amorphous SiO2–HfO2 dielectric stack incorporating a layer of Ra–Nb–O with cation fractions of 75% Ra and 25% Nb by ML-DFT-r2SCAN (remark: a learned potential made the glass; this method failed a lab check; the HfO2 is largely crystalline) → threshold shift -0.990 V
amorphous SiO2–HfO2 dielectric stack incorporating a layer of Ac–Pm–O with cation fractions of 75% Ac and 25% Pm by ML-DFT-r2SCAN (remark: a learned potential made the glass; this method failed a lab check; the HfO2 is largely crystalline) → threshold shift -0.587 V
amorphous SiO2–HfO2 dielectric stack incorporating a layer of W–Ta–O with cation fractions of 75% W and 25% Ta by ML-DFT-r2SCAN (remark: a learned potential made the glass; this method failed a lab check; the HfO2 is largely crystalline) → threshold shift -0.216 V
amorphous SiO2–HfO2 dielectric stack incorporating a layer of C–Mg–O with cation fractions of 75% C and 25% Mg by ML-DFT-r2SCAN (remark: a learned potential made the glass; this method failed a lab check; the HfO2 is largely crystalline) → threshold shift -0.544 V